CoSn3Mo4O16 in Pm; ML-r²SCAN; shear modulus G: 19.4 GPa
Mn2Pd5 in Pbam; ML-r²SCAN; ħω_p: 3.76 eV